Properties predicted by machine learning for materials that may not exist (not first-principles results):

Crystal, Space group, Functional, Optical absorption edge at 10 μm⁻¹ (direct transitions only) [eV]
SnY12Si4Se28, P1, ML-r2SCAN shifted to the HSE06 gap, 2.8
K6H4S, Cmcm, ML-r2SCAN+rVV10 shifted to the HSE06 gap, 4.2
CsYCd5Te3S4, P2/c, ML-r2SCAN shifted to the HSE06 gap+SOC, 3.1
BaAsSe3, P21/c, ML-r2SCAN+rVV10 shifted to the HSE06 gap, 2.7
C2H12In2N2O10P2, P21/c, ML-r2SCAN+U+rVV10 shifted to the HSE06 gap, 7.1
PuCa3Li2O6, C2/m, ML-r2SCAN shifted to the HSE06 gap, 5.5
RhLi4F7, C2/m, ML-r2SCAN shifted to the HSE06 gap, 6.5
SrB2S6, Cmce, ML-r2SCAN shifted to the HSE06 gap, 4.3
Ni4CuPd5Sr5O20, P1, ML-r2SCAN+U shifted to the HSE06 gap, 2.7
TlBiTiSnO6, F-43m, ML-r2SCAN shifted to the HSE06 gap, 3.6
In6Sr3Si2O16, Pca2_1, ML-r2SCAN shifted to the HSE06 gap, 5.1
C18H12ClCu2Bi4O2, Ama2, ML-r2SCAN+rVV10 shifted to the HSE06 gap, 2.7
BaCoS2O8, Pna2_1, ML-r2SCAN+U shifted to the HSE06 gap, 6.8
NpRh3K3Te8, R-3m, ML-r2SCAN shifted to the HSE06 gap, 1.5
FeYRbCl6, C2, ML-r2SCAN+U+rVV10 shifted to the HSE06 gap, 5.9
C14H14BrNO, P-1, ML-r2SCAN+rVV10 shifted to the HSE06 gap, 4.0
Sn2Mg2Rb3Cs, Pm, ML-r2SCAN shifted to the HSE06 gap+SOC, 1.3
MgBaO3, C2/m, ML-r2SCAN shifted to the HSE06 gap, 6.0
BiAcSSe2, P4/nmm, ML-r2SCAN+rVV10 shifted to the HSE06 gap, 1.6
Si16H24CdNb2O8, P-1, ML-r2SCAN+rVV10 shifted to the HSE06 gap, 2.8
Tl7ScO12, C2, ML-r2SCAN+rVV10 shifted to the HSE06 gap, 2.3
MoCrCaRbF11, P-1, ML-r2SCAN+U shifted to the HSE06 gap, 5.9
RbPuO5As, C2/c, ML-r2SCAN shifted to the HSE06 gap, 3.6
Np2NaK3S6, C2/m, ML-r2SCAN+rVV10 shifted to the HSE06 gap, 3.2
Nb2PdGdO8, Imm2, ML-r2SCAN+U shifted to the HSE06 gap, 2.3
SmNa3As2P2S15, P2_1, ML-r2SCAN+rVV10 shifted to the HSE06 gap, 3.5
SnRb2I5, Cm, ML-r2SCAN+U+rVV10 shifted to the HSE06 gap, 1.4
Ga3K3As3H2I, C2/m, ML-r2SCAN shifted to the HSE06 gap, 2.9
Y2Ge3N6, R-3c, ML-r2SCAN shifted to the HSE06 gap, 4.6
Se16H20CoO10, P-1, ML-r2SCAN+rVV10 shifted to the HSE06 gap, 3.4
MoSr3O6, R-3, ML-r2SCAN+U shifted to the HSE06 gap, 4.3
NiAl2S4, P21/m, ML-r2SCAN shifted to the HSE06 gap, 2.8